Estimates, from a fitted model

For each compound: ML-estimated shear modulus [GPa]; ML-estimated highest Raman-active frequency [cm⁻¹]; ML-estimated volume per atom V₀ [Å³/atom]; ML-estimated enthalpy of formation [eV per atom]; ML-estimated Debye temperature [K]
Sn2AlGe, 21.2 241 23.6 -0.06 225
Au2GaNi3, 49.0 247 13.35 -0.14 265
BeBi2O4, 31.5 894 14.35 -1.71 265
Nd3.93CoMg1.07, 17.0 198 28.1 -0.15 183
MgPRu4, 80 414 14.13 -0.23 341
BaSSb, 20.0 295 31.7 -1.50 199
Ba0.42Sn3.2Ni4Sb8.8, 42.8 214 23.0 -0.27 259
Cu2Pd, 46.2 235 12.80 -0.11 307
CuI2, 8.8 184 32.1 -0.23 134
Al0.56F0.24Co6.32W0.88, 93 341 11.59 -0.13 441
CaCr4Ge8, 66 292 15.91 -0.17 390
Ga4Ir6Mg6O27Y2, 67 759 10.78 -2.10 448
In0.05Al0.95BMo, 146 675 11.73 -0.43 647
Re3N7, 89 1046 12.05 0.21 389
Ti0.4Hf0.6B2, 256 862 9.32 -1.09 836
F8Fe2Mg3O2, 51 683 11.31 -3.06 537
Ag4MnO6S, 20.5 951 13.70 -1.06 241
Ba2GeO4, 34.3 765 17.03 -2.83 315
C2GeZr3, 116 600 15.05 -1.02 560
Ga2Sb, 24.0 194 23.2 -0.08 215
BaCuSb, 31.4 166 28.8 -0.75 250
N3PSr2, 53 1055 14.48 -1.22 424
AlC4Hf6Si, 130 654 14.58 -0.95 454
AgGe2, 25.7 227 19.46 0.10 245
BCTa2, 204 796 11.25 -0.77 529
orthorhombic PtSi3V12 (Pmmm, #47), 95 423 13.44 -0.44 505
FeMnP0.7Si0.3, 85 464 11.90 -0.50 479
B5Be2LaO11, 59 1491 10.09 -2.98 642
Cl12Se2Si, 4.81 552 28.5 -0.73 153
AgF4Ho3S3, 44.2 432 16.29 -3.03 303
ordered Si0.75Sn0.25S, 19.9 517 21.9 -0.58 284
P-62m TbCdIr, 36.9 192 20.8 -0.59 204